Estimates, from a fitted model

Columns: ML-estimated band gap [eV]; ML-estimated formation enthalpy [eV/atom]; ML-estimated static permittivity
Tb2S2.4Se0.6 is 2.38 -2.34 16.6
CsEuSnS4 is 1.71 -1.38 10.2
La0.66Y1.34O3 is 5.44 -3.87 16.5
H2PbC2S2N2F2 is 3.67 -0.57 11.6
BaO6PdTe (P312, #149) is 2.08 -1.54 10.2
Mn0.6Al0.4O2 (manganese aluminum oxide) is 1.60 -2.26 13.5
Sr5B6I4O24 is 4.20 -2.26 8.4
Na0.9K0.1AsSe2 is 1.88 -0.61 15.2
Na2Y2Mn2O11 (sodium yttrium manganese oxide) is 1.55 -2.19 12.4
Dy4Se3S4 is 1.57 -2.10 16.2
Hf2Mn6O28S4Sn3 is 3.81 -2.13 10.5
BaMgTe2 (barium magnesium telluride) is 2.57 -1.53 12.3
RbNa3H5 (rubidium sodium hydride) is 4.93 -0.28 8.1
LiNdOS is 3.94 -2.71 16.1
Ni1.94Ti0.06Mo3O8 is 1.68 -1.78 11.5
Na1.1853Cu0.0367Cr5.187Se7.591 (sodium copper chromium selenide) is 0.85 -0.79 14.3